TlCu2ThCl8 (space group P-1)
functional: ML-r2SCAN+rVV10 shifted to the HSE06 gap
refractive index at long wavelengths: 1.9

B₇H₈MnO₇ (space group #154)
functional: ML-r2SCAN+rVV10 shifted to the HSE06 gap
refractive index at long wavelengths: 1.6

sodium titanium oxide Na₄TiO₅ (space group #2)
functional: ML-r2SCAN shifted to the HSE06 gap
refractive index at long wavelengths: 1.7

rubidium cerium cadmium sulfide RbCeCdS₃ (space group #63)
functional: ML-r2SCAN+rVV10 shifted to the HSE06 gap
refractive index at long wavelengths: 2.0

C₂₆K₂₂Cu₃N₈O₁₀ (space group #2)
functional: ML-r2SCAN+rVV10 shifted to the HSE06 gap
refractive index at long wavelengths: 1.8

LiZnInF6 (space group P42nm)
functional: ML-r2SCAN+U shifted to the HSE06 gap
refractive index at long wavelengths: 1.47

FrNaPH (space group P3m1)
functional: ML-r2SCAN+rVV10 shifted to the HSE06 gap
refractive index at long wavelengths: 2.2

gold chloride AuCl₇ (space group #2)
functional: ML-r2SCAN+rVV10 shifted to the HSE06 gap
refractive index at long wavelengths: 2.2

potassium rubidium neptunium oxide K₄Rb₂Np₃O₁₂ (space group #143)
functional: ML-r2SCAN shifted to the HSE06 gap
refractive index at long wavelengths: 1.9

W₃H₁₀I₃SO₃Pb (space group #5)
functional: ML-r2SCAN shifted to the HSE06 gap+SOC
refractive index at long wavelengths: 2.4

rubidium monofluorophosphate (Rb₂PO₃F) (space group #62)
functional: ML-r2SCAN shifted to the HSE06 gap
refractive index at long wavelengths: 1.50

Ba₄CuZnW₂O₁₂ (space group #83)
functional: ML-r2SCAN shifted to the HSE06 gap
refractive index at long wavelengths: 2.1